# Approximate values from a learned model for known or invented materials (not simulated directly)

Compound; Functional; Remark; Valence offset (film less substrate) [eV]
R-3c NdAlO3(0001) on P63/mmc SrIn2P2(0001); ML-r2SCAN+rVV10 with HSE06 band edges; 4f levels left out; -3.62
Fm-3m PbS (100) on Pn-3m Cu2O (111), lattice match 2; ML-r2SCAN+rVV10 with HSE06 band edges; -; 0.28
P21/c Ca3WO6 (010) on P42/mnm TiO2 (100); ML-r2SCAN+rVV10 with HSE06 band edges; -; -0.77
Pm-3m CsCl (110) on P-43n Ag3PO4 (110); ML-r2SCAN+rVV10 with HSE06 band edges; -; -1.52
Fd-3m ZnAl2S4 (100) on P21 HfZrO4 (001) [ferroelectric hafnia (100)], lattice match 3; ML-r2SCAN+rVV10 with HSE06 band edges; -; 1.86
P2/c GdTaO4 (001) on R-3m RbTbS2 (10-11); ML-r2SCAN+rVV10 with HSE06 band edges; 4f levels left out; -2.48
Fm-3m MgO (100) on I-42d CuGaSe2 (110); ML-r2SCAN+rVV10 with HSE06 band edges; -; -1.50
Fm-3m RbI (100) on R-3m MgCN2 (01-12); ML-r2SCAN+rVV10 with HSE06 band edges; -; -0.02
Fm-3m CaTe(100) on C2/c LuNbO4(110); ML-r2SCAN+rVV10 with HSE06 band edges; -; 3.28
I41/amd ScVO4(101) on Fm-3m LiH(100); ML-r2SCAN+rVV10 with HSE06 band edges; -; -2.66
F-43m ZnSe (110) on P63mc CdBr2 (0001) [4H polytype]; ML-r2SCAN+rVV10 with HSE06 band edges; -; 1.76
P-3m1 MgCl2 (0001) on F-43m CdS (110); ML-r2SCAN+rVV10 with HSE06 band edges; -; -2.46
R-3m Bi2Te2S (0001) on Pm-3m RbMnF3 (100); ML-r2SCAN+rVV10 with HSE06 band edges; -; 0.85
P42/nmc HfO2 (100) on I-42d CuInS2 (110); ML-r2SCAN+rVV10 with HSE06 band edges; -; -2.95
P-3m1 SnS2(0001) on Fd-3m C(100); ML-r2SCAN+rVV10 with HSE06 band edges; -; -0.19
I4/mmm Ca4As2O (001) on Amm2 BaTiO3 (100); ML-r2SCAN+rVV10 with HSE06 band edges; -; 3.29
P-4m2 InGaP2 (100) [zincblende (110)] on Fd-3m Si (110); ML-r2SCAN+rVV10 with HSE06 band edges; -; -0.24
Fm-3m RbI (100) on F-43m CdTe (100), lattice match 2; ML-r2SCAN+rVV10 with HSE06 band edges; -; -1.70
I-4 ZnAl2Se4(100) on Pm-3m Ca3SnO(100); ML-r2SCAN+rVV10 with HSE06 band edges; -; -2.82
Fm-3m PbS (100) on I-42m Cu2CdSnTe4 (001); ML-r2SCAN+rVV10 with HSE06 band edges; -; -0.13
Cmc21 Mg2PN3 (100) on P42/mnm GeO2 (110); ML-r2SCAN+rVV10 with HSE06 band edges; -; 2.95
Pm-3m KTaO3 (110) on R-3m MgB9N (0001); ML-r2SCAN+rVV10 with HSE06 band edges; -; -2.83
Fm-3m CaF2 (110) on Cmcm TlI (001); ML-r2SCAN+rVV10 with HSE06 band edges; -; -4.05
Pnnm FeAs2 (101) on P-6m2 InSe (0001); ML-r2SCAN+rVV10 with HSE06 band edges; -; 0.48